Surrogate-model predictions

| compound | functional | remark | result |
|---|---|---|---|
| Pm-3m LuPd(110) on P63/mmc Ru(0001) | ML-predicted r2SCAN+rVV10 | - | work per unit area to separate the interface into two free surfaces 3.88 J/m² |
| ScAlN2(110) [Pmc21] [wurtzite (10-10)]/InBO3(10-11) [R-3c] interface | ML-predicted r2SCAN+rVV10 | - | work per unit area to separate the interface into two free surfaces 2.05 J/m² |
| CuCrO2(11-20) [R-3m]/Ga2O3(0001) [R-3c] interface | ML-predicted r2SCAN+rVV10 | - | work per unit area to separate the interface into two free surfaces 1.58 J/m² |
| RhTe(10-10) [P63/mmc]/InGaP2(100) [P-4m2] [zincblende (110)] interface | ML-predicted r2SCAN+rVV10 | this method failed a lab check: work of separation | work per unit area to separate the interface into two free surfaces 1.32 J/m² |
| WC(11-20) [P-6m2]/Ta3N5(001) [Cmcm] interface | ML-predicted r2SCAN+rVV10 | this method failed a lab check: work of separation | work per unit area to separate the interface into two free surfaces 3.76 J/m² |
| NbRu(111) [P4/mmm]/ZrAl3(101) [I4/mmm] interface | ML-predicted r2SCAN+rVV10 | - | work per unit area to separate the interface into two free surfaces 4.41 J/m² |
| LaPb3(111) [Pm-3m]/Ba3Nb2O8(0001) [R-3m] interface | ML-predicted r2SCAN+rVV10 | this method failed a lab check: work of separation | work per unit area to separate the interface into two free surfaces 0.54 J/m² |
| I4/mcm Zr2Si(211) on P-6m2 MoP(10-11) | ML-predicted r2SCAN+rVV10 | - | work per unit area to separate the interface into two free surfaces 3.68 J/m² |
| YGe3(010) [Cmcm]/Nb3Te(100) [Pm-3n] interface | ML-predicted r2SCAN+rVV10 | - | work per unit area to separate the interface into two free surfaces 3.27 J/m² |
| PtCoO2(11−20) with a Li(110) overlayer | ML-predicted r2SCAN+rVV10 | this method has passed no lab check, and failed one on pairs that react | reversible work per unit area to separate the interface into two free surfaces 2.78 J/m² |
| P63/mmc TiSe(10-10) on P-3m1 MgAl2C2(10-11) | ML-predicted r2SCAN+rVV10 | this method failed a lab check: work of separation | work per unit area to separate the interface into two free surfaces 1 J/m² |
| Ag3Sn(100) [Pmmn]/PrHg(110) [Pm-3m] interface | ML-predicted r2SCAN+rVV10 | - | work per unit area to separate the interface into two free surfaces 1.79 J/m² |
| ScAl3(110) [Pm-3m]/NaYS2(10-14) [R-3m] interface | ML-predicted r2SCAN+rVV10 | this method failed a lab check: work of separation | work per unit area to separate the interface into two free surfaces 0.99 J/m² |
| P63/mmc Al5C3N(0001) on Fm-3m SrCl2(111) | ML-predicted r2SCAN+rVV10 | - | work per unit area to separate the interface into two free surfaces 0.26 J/m² |
| Zr2Ni(110) [I4/mcm]/Mg(10-10) [P63/mmc] interface | ML-predicted r2SCAN+rVV10 | - | work per unit area to separate the interface into two free surfaces 2.31 J/m² |
| Sb2Te(0001) [P-3m1]/Cr2AlC(0001) [P63/mmc] interface | ML-predicted r2SCAN+rVV10 | - | work per unit area to separate the interface into two free surfaces 2.38 J/m² |
| I4/mmm NbGa3(001) on P63mc MgTe(11-20) | ML-predicted r2SCAN+rVV10 | this method failed a lab check: work of separation | work per unit area to separate the interface into two free surfaces 0.98 J/m² |
| ThRh3(110) [Pm-3m]/SrZrN2(10-14) [R-3m] interface | ML-predicted r2SCAN+rVV10 | this method failed a lab check: work of separation | work per unit area to separate the interface into two free surfaces 2.24 J/m² |
| PtIn2(110) [Fm-3m]/PdSb2(100) [Pa-3] interface | ML-predicted r2SCAN+rVV10 | - | work per unit area to separate the interface into two free surfaces 1.39 J/m² |
| YAlO3(100) with a Sc(0001) overlayer | ML-predicted r2SCAN+rVV10 | this method failed a lab check: a work of adhesion's change between two substrates | reversible work per unit area to separate the interface into two free surfaces 2.26 J/m² |
| Pm-3m MgAg(110) on C2/m CoGe(001) | ML-predicted r2SCAN+rVV10 | - | work per unit area to separate the interface into two free surfaces 2.43 J/m² |
| Pd3Sn(100) [Pm-3m]/ZrTe(11-20) [P-6m2] interface | ML-predicted r2SCAN+rVV10 | - | work per unit area to separate the interface into two free surfaces 2.76 J/m² |
| P4/mmm Ba2Nb5O9(001) on Ima2 Sr2In2O5(100) | ML-predicted r2SCAN+rVV10 | this method failed a lab check: work of separation | work per unit area to separate the interface into two free surfaces 2.27 J/m² |
| I4/mcm Ta2B(001) on I4/mmm Ba2SnO4(001) | ML-predicted r2SCAN+rVV10 | this method failed a lab check: work of separation | work per unit area to separate the interface into two free surfaces 0.99 J/m² |